Estimates from a network trained on simulations for possibly hypothetical materials (not first-principles results).

With ML-r²SCAN with HSE06 band edges, we obtain for a Nb3Pt/GaN(10-10) stack (remark: this method failed a lab check) an Ec − EF at the interface of 0.9 eV.

With ML-r²SCAN+rVV10 with HSE06 band edges, we obtain for I4/mmm TiAl3(001) on F-43m GaAs(111)B (remark: this method failed a lab check) an Ec − EF at the interface of 0.9 eV.